Values estimated by a neural network for real and hypothetical materials:

ML-r2SCAN predicts that RbV9FeN10 (No. 215) has an estimated band gap of 0.00 eV.
ML-HSE06 gives SrTi(PO4)2 (No. 12) an electronic permittivity of 3.10.